ML-DFT (r2SCAN) predicts that NiB on GaN(10-10) has an interface energy per unit area of 1.32 J m⁻².

ML-DFT (r2SCAN) gives ThCoSi3 [I4mm] a plasma energy ħω_p of 3.61 eV.

ML-r2SCAN with HSE06 band edges gives the NbAu$_{2}$/BAs(110) metal-semiconductor junction (remark: this method failed a lab check) a Schottky barrier height for electrons of 1.41 eV.

ML-r2SCAN+rVV10 predicts that Sr2Th2Ga2S15 [P42/m] has a modulus of elasticity in shear of 24.8 GPa.

ML-DFT (r2SCAN) predicts that AcLa3Zn4H20 [I-43m] has an E$_{f}$ of -0.38 eV atom⁻¹.

ML-r2SCAN+rVV10 predicts that the Pd(100)/monolayer Bi$_{2}$Se$_{3}$ contact has an unrelaxed separation energy per unit area of 2.35 J m⁻².

ML-r2SCAN+rVV10 predicts that the (331) surface of Rb2LiYCl6 [Fm-3m] has a γ$_{surf}$ of 0.32 J m⁻².

ML-DFT-PBEsol predicts that the LuRuB$_{2}$ (210) surface [Pnma, no. 62] has a workfunction of 4.19 eV.

ML-r2SCAN+rVV10 with HSE06 band edges predicts that the TiTe$_{2}$/monolayer InSe contact (remark: this method failed a lab check) has a Schottky barrier height for electrons of 0.92 eV.

an ML model of a dielectric-dependent hybrid with spin–orbit coupling gives the interface of BaHf$_{x}$Ti$_{1-x}$O$_{3}$ (x = 0.75) with BaSn$_{x}$Ge$_{1-x}$O$_{3}$ (x = 0.75), strained to KNb$_{0.75}$Sb$_{0.25}$O$_{3}$ (001) (remark: this method failed a lab check) a valence band discontinuity ΔE$_{v}$ (positive if higher in BaHf$_{0.75}$Ti$_{0.25}$O$_{3}$) of 0.10 eV.

ML-r2SCAN+rVV10 predicts that the YTe (100) surface [Fm-3m, no. 225] has a workfunction of 3.20 eV.

ML-r2SCAN+rVV10 with HSE06 band edges predicts that Pt3Sn(111) on ZnO(10−10) (wurtzite structure) has a Schottky barrier height for electrons of 0.49 eV.

ML-DFT (r2SCAN) predicts that V$_{2}$Cr$_{2}$GaSnPd$_{6}$ [P4/mmm, no. 123] has a bulk modulus of 152 GPa.

ML-hybrid DFT (HSE06) predicts that AgAl$_{3}$As$_{2}$Se$_{2}$ [P-4m2, no. 115] has an ion-clamped dielectric constant of 6.80.

ML-DFT (r2SCAN) gives NiSb2 on InGaAs2(110) an interface energy per unit area of 0.74 J m⁻².

ML-r2SCAN with HSE06 band edges predicts that a native Sr interstitial in Sr$_{6}$Pa$_{2}$As$_{4}$O$_{21}$ [R-3m, no. 166] (in the growth limit that most favours this defect) (remark: further charges may be stable) has a defect formation energy with E$_{F}$ halfway between the VBM and CBM of 3.06 eV.

ML-hybrid DFT (HSE06) gives ordered Rb$_{0.5}$K$_{0.5}$GaH$_{4}$ [R3, no. 146] an estimated electronic band gap of 6.08 eV.

ML-DFT (r2SCAN) predicts that the BaIn$_{4}$W$_{10}$N$_{14}$ (001) surface [Pmc2$_{1}$, no. 26] has a workfunction of 2.55 eV.

ML-DFT (r2SCAN) predicts that BaLaS2 [R-3m] has an E$_{f}$ of -2.41 eV atom⁻¹.

ML-r2SCAN and r2SCAN+rVV10 predicts that CsAgBr2 [Cmcm] has a static relative permittivity of 7.3.

ML-DFT (r2SCAN) gives Sr$_{7}$Ca$_{8}$AlGa$_{16}$Pd$_{16}$ [P-3m1, no. 164] an estimated electronic band gap of 0.00 eV.

ML-DFT (r2SCAN) predicts that S as a dilute alloying solute in Au has a solution energy referenced to the solute's elemental chemical potential of 1.44 eV.

ML-DFT (r2SCAN) gives SrAg$_{2}$F$_{6}$ [Cmcm, no. 63] an estimated electronic band gap of 1.05 eV.

ML-r2SCAN+rVV10 gives Ca$_{3}$Al$_{4}$Ga$_{2}$Te$_{12}$ [P2$_{1}$3, no. 198] an E$_{f}$ of -0.85 eV atom⁻¹.

ML-r2SCAN+rVV10 with HSE06 band edges predicts that the Pt$_{3}$Sn(111)/monolayer phosphorene contact (remark: this method failed a lab check) has a Schottky barrier height for electrons of 0.44 eV.

an ML model of a dielectric-dependent hybrid with spin–orbit coupling gives the interface of PbHf$_{x}$Ti$_{1-x}$O$_{3}$ (x = 0.75) with KNbO$_{3}$, strained to Ba$_{0.5}$Ca$_{0.5}$TiO$_{3}$ (001) (remark: this method failed a lab check) a conduction band discontinuity ΔE$_{c}$ (positive if higher in KNbO$_{3}$) of -1.03 eV.

ML-DFT (r2SCAN) gives Ru$_{3}$NiAl$_{4}$ [P4/mmm, no. 123] a modulus of elasticity in shear of 117 GPa.

ML-DFT (r2SCAN) predicts that the (100) surface of LaGeNbSe5 [P21] has a VBM depth below vacuum of 5.32 eV.

ML-r2SCAN+U predicts that GdBiTi$_{2}$O$_{7}$ [P2$_{1}$, no. 4] has a bulk modulus of 129 GPa.

ML-r2SCAN+rVV10 with HSE06 band edges predicts that CuZn(110) on HfGeO4(001) (scheelite structure) has a Schottky barrier height for electrons of 1.71 eV.

ML-r2SCAN with HSE06's shift gives a-Te$_{54}$Ge$_{33}$Se$_{13}$ (remark: a learned potential made the glass; this method failed a lab check) an estimated band gap energy by the Tauc method of 0.60 eV.

ML-DFT (r2SCAN) gives Hf$_{4}$Sc$_{6}$Pt$_{2}$O$_{21}$ [P4$_{2}$/mbc, no. 135] an ion-clamped dielectric constant of 5.14.